1. (001)-oriented Ti$_7$NbC$_8$ surface (space group Pmm2, #25): ML-DFT (r2SCAN) NH$_3$ adsorption energy (r2SCAN) -0.83 eV
2. amorphous SiBaBON (25.4 at.% Si, 11.5 at.% Ba, 2.8 at.% B, 48.3 at.% O and 12.1 at.% N): ML-r2SCAN+rVV10 (remark: a learned potential made the glass) energy of formation -2.67 eV per atom
3. Cs$_3$PS$_4$ (space group P$\bar{4}$3n, #218), diffusion of interstitial Cs, ion charge: 1, path: the easiest: ML-r2SCAN on a learned potential's paths E$_m$ 0.17 eV
4. Mg$_3$Al$_2$Sb$_4$As$_4$ (space group Cc, #9): ML-DFT (r2SCAN) bulk modulus B 50.3 GPa
5. Rb5ErBr8 (space group C2/m): ML-r2SCAN+rVV10 (remark: 4f levels left out) predicted energy band gap 4.86 eV
6. SrRh$_4$Mn$_2$Ge$_4$ (space group I$\bar{4}$2m, #121): ML-DFT (r2SCAN) plasma frequency ω$_p$ 1.95 eV
7. 1L-BiOI contacted by Zn (10$\bar{1}$0): ML-r2SCAN+rVV10 work of adhesion W$_{adh}$ for rigid separation 0.30 J m-2
8. crystalline Zr3ScN4 on amorphous SiO2: ML-DFT (r2SCAN) (remark: a learned potential made the glass) work of adhesion W$_{ad}$ for rigid separation 1.30 J m-2